Estimated by a model fitted to DFT

surrogate hybrid DFT (HSE06) predicts that the Kᵢ–As_Ga pair in ZB gallium arsenide has a binding energy of the complex for neutral defects (> 0 is attractive) of 0.37 eV.